{"compound": "CaMnOSe", "space_group": "Pnma", "system": "Se and Ca on each other's sites, charge: 0", "method": "ML-r²SCAN", "antisite pair formation energy (nearby sites) [eV]": 6.5}
{"compound": "Cr2Mn3ScS8", "space_group": "C2/m", "system": "Mn and Sc on each other's sites, charge: 0", "method": "ML-r²SCAN", "antisite pair formation energy (nearby sites) [eV]": 0.0}
{"compound": "C9H17NO6", "space_group": "P21", "system": "N and O on each other's sites, charge: 0", "method": "ML-r²SCAN+rVV10", "antisite pair formation energy (nearby sites) [eV]": 1.5}
{"compound": "Ca₄Bi₂O₉", "space_group": "P-3c1", "system": "Bi and Ca on each other's sites, charge: 0", "method": "ML-r²SCAN", "antisite pair formation energy (nearby sites) [eV]": 1.8}
{"compound": "Ba₂SrAs₈Pd₁₀", "space_group": "I4/mmm", "system": "Pd and Sr on each other's sites, charge: 0", "method": "ML-r²SCAN", "antisite pair formation energy (nearby sites) [eV]": 3.1}
{"compound": "ScNiRhGa", "space_group": "F-43m", "system": "Ni and Ga on each other's sites, charge: 0", "method": "ML-r²SCAN", "antisite pair formation energy (nearby sites) [eV]": 0.8}
{"compound": "YZrONS", "space_group": "P-3m1", "system": "Zr and S on each other's sites, charge: 0", "method": "ML-r²SCAN+U", "antisite pair formation energy (nearby sites) [eV]": 9.1}
{"compound": "BaMgSi", "space_group": "P4/nmm", "system": "Mg and Si on each other's sites, charge: 0", "method": "ML-r²SCAN", "antisite pair formation energy (nearby sites) [eV]": 2.9}
{"compound": "MgIn₄", "space_group": "Ccce", "system": "Mg and In on each other's sites, charge: 0", "method": "ML-r²SCAN", "antisite pair formation energy (nearby sites) [eV]": 0.1}
{"compound": "Al₂CdHg₃S₆", "space_group": "P-43m", "system": "Hg and Cd on each other's sites, charge: 0", "method": "ML-r²SCAN+rVV10", "antisite pair formation energy (nearby sites) [eV]": 0.0}
{"compound": "HfMg₂Co₉", "space_group": "P4/mmm", "system": "Hf and Mg on each other's sites, charge: 0", "method": "ML-r²SCAN", "antisite pair formation energy (nearby sites) [eV]": -0.2}
{"compound": "La₂Ag₄Ga₃Si", "space_group": "P-4m2", "system": "Si and Ga on each other's sites, charge: 0", "method": "ML-r²SCAN", "antisite pair formation energy (nearby sites) [eV]": -0.1}
{"compound": "Tm₂MnRu₂S₇", "space_group": "Fd-3m", "system": "Ru and Mn on each other's sites, charge: 0", "method": "ML-r²SCAN", "antisite pair formation energy (nearby sites) [eV]": 1.1}
{"compound": "Ca₃WS₆", "space_group": "P2₁/c", "system": "Ca and W on each other's sites, charge: 0", "method": "ML-r²SCAN", "antisite pair formation energy (nearby sites) [eV]": 2.4}
{"compound": "ZrPt₈", "space_group": "I4/mmm", "system": "Pt and Zr on each other's sites, charge: 0", "method": "ML-r²SCAN", "antisite pair formation energy (nearby sites) [eV]": 1.8}
{"compound": "LaCuB₂", "space_group": "P-3m1", "system": "Cu and B on each other's sites, charge: 0", "method": "ML-r²SCAN", "antisite pair formation energy (nearby sites) [eV]": 1.6}
{"compound": "Ba₂CuGa₃Ru₄", "space_group": "P-4m2", "system": "Cu and Ga on each other's sites, charge: 0", "method": "ML-r²SCAN", "antisite pair formation energy (nearby sites) [eV]": 0.0}
{"compound": "BiRu₂O₅", "space_group": "P2/m", "system": "Bi and Ru on each other's sites, charge: 0", "method": "ML-r²SCAN+rVV10", "antisite pair formation energy (nearby sites) [eV]": 2.8}
{"compound": "SrGd₃Ti₄O₁₂", "space_group": "Pm", "system": "Ti and Gd on each other's sites, charge: 0", "method": "ML-r²SCAN", "antisite pair formation energy (nearby sites) [eV]": 1.9}
{"compound": "K2BaCdSbAs", "space_group": "I-42m", "system": "Ba and K on each other's sites, charge: 0", "method": "ML-r²SCAN+rVV10", "antisite pair formation energy (nearby sites) [eV]": 0.2}
{"compound": "ZnTiO₃", "space_group": "R-3", "system": "Ti and Zn on each other's sites, charge: 0", "method": "ML-r²SCAN", "antisite pair formation energy (nearby sites) [eV]": 1.0}
{"compound": "TaIn₂", "space_group": "Fd-3m", "system": "In and Ta on each other's sites, charge: 0", "method": "ML-r²SCAN", "antisite pair formation energy (nearby sites) [eV]": 1.7}
{"compound": "ZrSc₉SnS₁₃", "space_group": "P3c1", "system": "Sn and S on each other's sites, charge: 0", "method": "ML-r²SCAN", "antisite pair formation energy (nearby sites) [eV]": 3.0}
{"compound": "Mg₃CuSn", "space_group": "Pmma", "system": "Cu and Mg on each other's sites, charge: 0", "method": "ML-r²SCAN", "antisite pair formation energy (nearby sites) [eV]": 0.7}